In8ZnMg2 (#65), (310) face by ML-DFT (r2SCAN) => r2SCAN-calculated adsorption energy E_ads for CO -0.5 eV
PuSb (#225), (100) face by ML-BEEF-vdW, on RPBE's structures => ΔE_ads of H* (DFT, BEEF-vdW) 0.4 eV
Zn3IrCa (#63), (110) face by ML-RPBE => DFT-RPBE adsorption energy E_ads of H -0.3 eV
Ti5PdIr6 (Immm), (123) surface by ML-RPBE => DFT-RPBE adsorption energy E_ads of Cl -1.6 eV
Zn3LaSi2 (#12), (001) face by ML-RPBE => DFT-RPBE adsorption energy E_ads of H -0.1 eV
MgO (Fm-3m), (110) surface by an ML model of the study of adsorption in HSE06+D4 (starting from r2SCAN's structures) => energy of adsorption of NH3 from the D4-corrected HSE06 hybrid functional -1.3 eV
BiZnNaSb (#139), (107) face by an ML model of the study of adsorption in HSE06 (starting from r2SCAN's structures) => hybrid-DFT (HSE06) adsorption energy for *H 0.2 eV
Rh16Pd15 (#225), (111) face by an ML model of the study of adsorption in HSE06 (starting from r2SCAN's structures) => ΔE_ads(OH) at the HSE06 level 0.3 eV
Pd2GeBi3 (#54), (101) face by ML-RPBE => DFT-RPBE adsorption energy E_ads of C 4.1 eV
TiFeLiO4 (#74), (110) face by ML-DFT (r2SCAN) => r2SCAN-calculated adsorption energy E_ads for H2O -0.8 eV
BeTi8B15 (#44), (110) face by an ML model of the study of adsorption in HSE06+D4 (starting from r2SCAN's structures) => ΔE_ads of O (HSE06-D4) -2.2 eV
Ru2BaC2 (#139), (100) face by an ML model of the study of adsorption in HSE06+D4 (starting from r2SCAN's structures) => ΔE_ads of H (HSE06-D4) -0.9 eV
Ni4LaP2 (#136), (100) face by ML-DFT (r2SCAN) => r2SCAN-calculated adsorption energy E_ads for COOH -2.1 eV
MnNi2Si2 (#2), (132) face by ML-RPBE => DFT-RPBE adsorption energy E_ads of H -0.4 eV
Ir2Sr3Ge4 (#12), (11-2) face by ML-DFT (r2SCAN) => r²SCAN adsorption energy of F -2.1 eV
Ag4V5 (#139), (110) face by ML-DFT (r2SCAN) => r²SCAN adsorption energy of Cl -2.4 eV
ZrTa5C2 (C2), (20-1) surface by an ML model of the study of adsorption in HSE06 (starting from r2SCAN's structures) => hybrid-DFT (HSE06) adsorption energy for *Cl -2.9 eV
Ta3In2N4 (#12), (31-2) face by an ML model of the study of adsorption in HSE06+D4 (starting from r2SCAN's structures) => energy of adsorption of OH from the D4-corrected HSE06 hybrid functional -1.2 eV
ordered Hf0.1875Zr0.8125 (#38), (010) face by ML-DFT (r2SCAN) => r²SCAN adsorption energy of H -1.2 eV
PbPd5Pm2Se4 (#139), (001) face by ML-RPBE => DFT-RPBE adsorption energy E_ads of O 1.5 eV
Sc2VGa5Zn2 (P4/mbm), (211) surface by ML-RPBE => *CH3 adsorption energy ΔE from RPBE 0.4 eV
GaRu2As (#4), (100) face by an ML model of the study of adsorption in HSE06+D4 (starting from r2SCAN+rVV10's structures) => ΔE_ads of C (HSE06-D4) 2.8 eV
AlMgCu2 (#225), (110) face by an ML model of the study of adsorption in HSE06+D4 (starting from r2SCAN+rVV10's structures) => ΔE_ads of O (HSE06-D4) -0.9 eV
Ni3Ir5 (Cmmm), (221) surface by ML-BEEF-vdW, on RPBE's structures => ΔE_ads of S* (DFT, BEEF-vdW) -2.0 eV